ML estimates:

Calculations on a-La₀.₅₆Si₀.₃₆Sc₀.₀₈O₁.₆₈ with an ML model of a learned potential yield a density (d) of 4.94 g cm⁻³.